1. FeCuSn (space group Pnma): ML-DFT-PBEsol site magnetic moment (max.) 2.14 Bohr magnetons
2. monoclinic PdAu8Cu2 (space group C2/m): ML-DFT-r2SCAN R(633 nm) 65.2 %
3. monoclinic BiTlCs2Cl6 (space group P21/c): ML-r²SCAN+rVV10 predicted E_g^dir (with SOC) 1.56 eV
4. trigonal AlAgSrF6 (space group P-31c): ML-DFT-r2SCAN predicted rate of change of the minimum vertical gap with the natural logarithm of volume 0.07 eV
5. hexagonal Sr3Al2Sb3Te4Pd5 (space group P63/mmc): ML-r²SCAN+rVV10 stiffness coefficient c13 43 GPa
6. tetragonal AgTl2LiSe4 (space group I-4): ML-DFT-HSE06 predicted E_g^dir (with SOC) 0.73 eV
7. CuLi2F8 (space group C2/m): ML-DFT-r2SCAN vibrational Helmholtz free energy at 200 K 44.1 meV/atom
8. rocksalt YbO: ML-DFT-PBEsol tensile modulus 220 GPa